Machine-learning estimates, not calculations

surrogate r2SCAN+rVV10 run on P63/mmc Co(0001) on Fm-3m NdN(100) (remark: this method failed a lab check: work of separation) finished: work of separation = 2.01 J/m²
surrogate r2SCAN+rVV10 run on V3Si(111) on a Ta3AlC2(0001) substrate finished: work of separation = 4.47 J/m²
surrogate r2SCAN+rVV10 run on SnS(100) on a VS4(11-1) substrate finished: work of separation = 0.31 J/m²
surrogate r2SCAN+rVV10 run on Ta(110) on a RbSmS2(0001) substrate (remark: this method failed a lab check: work of separation) finished: work of separation = 0.29 J/m²
surrogate r2SCAN+rVV10 run on Zn(0001) on a BaGeO3(001) substrate (remark: this method failed a lab check: work of separation) finished: work of separation = 0.73 J/m²
surrogate r2SCAN+rVV10 run on MoSi2(001) on a TiRu(111) substrate finished: work of separation = 4.95 J/m²
surrogate r2SCAN+rVV10 run on YbHg(111) on a SnSb2Te4(0001) substrate (remark: this method failed a lab check: work of separation) finished: work of separation = 1.78 J/m²
surrogate r2SCAN+rVV10 run on BaWO4(001) on a BaO(100) substrate finished: work of separation = 0.64 J/m²